These calculated values have been blurred a little, so none is exact

[approximate r2SCAN] cubic silicon carbide (SiC) (No. 216), migration of the germanium interstitial, 3C, q = +4: 3D migration barrier = 4.08 eV
[approximate HSE06] α-alumina (No. 167), complex formed by chlorine incorporated on the oxygen sublattice and zirconium incorporated on the aluminum sublattice (ClO–ZrAl) (remark: Cl_O–Zr_Al(-1) has rearranged away from the named sites; the host may rearrange around Cl_O–Zr_Al(-1)): complex binding energy (positive means attraction) for Cl_O⁺ + Zr_Al⁻ + e⁻ -> (Cl_O–Zr_Al)⁻ = 1.55 eV
[approximate HSE06] α-quartz silica, complex formed by sulfur incorporated on the oxygen sublattice and an interstitial hydrogen atom (S_O–Hᵢ): complex binding energy (positive means attraction) for neutral defects = 0.52 eV
[approximate HSE06] monoclinic HZO (HfZrO₄) (No. 7), complex formed by aluminum incorporated on the hafnium sublattice and fluorine incorporated on the oxygen sublattice (AlHf–FO), an ordered alloy: (-/0) thermodynamic transition level above the valence band edge = 4.92 eV
[approximate HSE06] BN (F-43m), C on B's site next to S on N's site (remark: C_B–S_N(0) can rearrange into a lower defect; C_B–S_N(-2) can rearrange into a lower defect; C_B–S_N(-2) has rearranged away from the named sites; C_B–S_N can rearrange into a lower defect): (2-/0) thermodynamic transition level above the valence band edge = 5.97 eV
[approximate HSE06] wurtzite AlN (P63mc), Sc on Al's site next to Ti on Al's site: complex binding energy (positive means attraction) for neutral defects = 0.27 eV
[approximate HSE06] monoclinic HfO2 (P21/c), F on O's site next to Y on Hf's site (remark: at or just beyond a band edge in HSE06): (2-/-) thermodynamic transition level above the valence band edge = 5.43 eV
[approximate HSE06] gallium nitride (GaN), complex formed by cadmium incorporated on the gallium sublattice and a native gallium interstitial (Cd_Ga–Gaᵢ): complex binding energy (positive means attraction) for Fermi level in the middle of the gap = 2.93 eV